Surrogate-model predictions

Calculations on TmMg(110) [Pm3̄m] deposited on BaTiO₃(100) [Amm2] with estimated r2SCAN+rVV10 (remark: this method failed a lab check: work of separation) yield a work of separation of 2.7 J/m².
Calculations on Pnma Co2Si(001) on Fm-3m PbTe(100) with estimated r2SCAN+rVV10 (remark: this method failed a lab check: work of separation) yield a work of separation of 1.4 J/m².
Calculations on SnO₂(100) [P4₂/mnm] deposited on OsSi(100) [P2₁3] with estimated r2SCAN+rVV10 yield a work of separation of 2.2 J/m².
With estimated r2SCAN+rVV10, we obtain for NbN(100) [Fm3̄m] deposited on ScAl₃(100) [Pm3̄m] a work of separation of 1.8 J/m².
Calculations on VIr₃(100) [Pm3̄m] deposited on ZrN(100) [Fm3̄m] with estimated r2SCAN+rVV10 yield a work of separation of 3.6 J/m².
Calculations on Sr₃SnO(100) [Pm3̄m] deposited on ZrB₂(112̄0) [P6/mmm] with estimated r2SCAN+rVV10 yield a work of separation of 1.9 J/m².
Calculations on Ti(0001) deposited on MoB(110) (α-MoB type) with estimated r2SCAN+rVV10 (remark: this method has passed no lab check, and failed one on pairs that react) yield a work of separation of 4.9 J/m².
With estimated r2SCAN+rVV10, we obtain for Co(0001) [P6₃/mmc] deposited on CoSi(110) [P2₁3] a work of separation of 3.7 J/m².